cubic NaCl(110) on a TiO2(100) (P42/mnm) substrate / ML-r²SCAN+rVV10 with HSE06 band edges / VBM of NaCl relative to TiO2: -0.25 eV
amorphous Sr53As23Al14Sc10 oxide / an ML model of a learned potential / volumetric mass density: 4.08 g/cm3
WB2/β-Ga2O3(100) stack / ML-r²SCAN with HSE06 band edges (remark: this method failed a lab check) / Schottky barrier Φ_n: 0.27 eV
Nd3InN (Pm-3m) / ML-r²SCAN / compression modulus: 81 GPa
P4/nmm ZrS(001) on Pm-3m BaNbO3(100) / ML-r²SCAN+rVV10 (remark: this method failed a lab check) / interfacial work of separation: 1.14 J m⁻²
GeSb3O6 (P21) / ML-r²SCAN / electron effective mass: 1.64 m_0
Ca2GdGaSe5 (Cmc21) / ML-HSE06 / high-frequency dielectric constant ε_∞: 6.29
TaMnB4 (Pbam) / ML-r²SCAN / shear modulus G: 206 GPa